Estimates from a network trained on simulations for materials that may not exist

1. Mg$_{4}$IrCu$_{2}$Al (R$\bar{3}$m): ML-r2SCAN stiffness matrix element C$_{33}$ 168 GPa
2. Ti8Ir7Al15 (Imm2): ML-r2SCAN stiffness matrix element C$_{33}$ 295 GPa
3. Dy3Pt2Al9 (Immm): ML-r2SCAN stiffness matrix element C$_{33}$ 190 GPa
4. Sc$_{4}$Pd$_{2}$CuGe (R$\bar{3}$m): ML-r2SCAN stiffness matrix element C$_{33}$ 176 GPa
5. CaPd$_{4}$Se$_{3}$ (P4/mmm): ML-r2SCAN stiffness matrix element C$_{33}$ 132 GPa
6. ordered Rb$_{0.5}$Li$_{0.5}$Al$_{3}$As$_{2}$Se$_{2}$ (Pnma): ML-r2SCAN stiffness matrix element C$_{33}$ 59 GPa
7. BaRh$_{2}$GaSn (I4mm): ML-r2SCAN stiffness matrix element C$_{33}$ 65 GPa
8. Sr2CuZrS5 (P-3m1): ML-r2SCAN stiffness matrix element C$_{33}$ 70 GPa
9. La$_{7}$Fe$_{16}$ (I$\bar{4}$2m): ML-r2SCAN stiffness matrix element C$_{33}$ 100 GPa
10. Cd5Te4S (R3m): ML-r2SCAN+rVV10 and r2SCAN stiffness matrix element C$_{33}$ 71 GPa
11. Cr$_{2}$WB$_{2}$ (Cmcm): ML-r2SCAN stiffness matrix element C$_{33}$ 545 GPa
12. Y$_{2}$MgO$_{4}$ (Cmce): ML-r2SCAN stiffness matrix element C$_{33}$ 280 GPa
13. Ti$_{2}$Al (Cmcm): ML-r2SCAN stiffness matrix element C$_{33}$ 219 GPa
14. C$_{12}$H$_{12}$Cl$_{2}$MgN$_{2}$ (Cm): ML-r2SCAN+rVV10 stiffness matrix element C$_{33}$ 20 GPa
15. FrK$_{3}$Ag$_{8}$B$_{4}$S$_{12}$ (P$\bar{1}$): ML-r2SCAN stiffness matrix element C$_{33}$ 44 GPa
16. TiMoRh$_{6}$ (P4/mmm): ML-r2SCAN stiffness matrix element C$_{33}$ 442 GPa